Surrogate-model predictions

{"formula": "monoclinic HfO2", "case": "complex of substitutional Ag on the Hf sublattice and C replacing a Hf atom", "xc": "estimated HSE06", "reaction energy gain for Ag_Hf(-2) + C_Hf(0) → Ag_Hf–C_Hf(-2) [eV]": 1.21}
{"formula": "alpha-quartz GeO2", "sg": "P3121", "case": "La on Ge's site next to Si on Ge's site", "xc": "ML-estimated HSE06", "reaction energy gain for La_Ge(+2) + Si_Ge(0) → La_Ge–Si_Ge(+2) [eV]": 0.56}
{"formula": "α-quartz SiO2", "case": "Sc_Si substitution next to a missing O atom", "xc": "estimated HSE06", "neutral complex dissociation energy [eV]": 2.83}
{"formula": "crystalline InGaZnO4, with Ga and Zn ordered in rows", "case": "In_Ga-Ta_In complex", "xc": "surrogate HSE06", "binding energy for E_F pinned at the valence band's top [eV]": -0.02}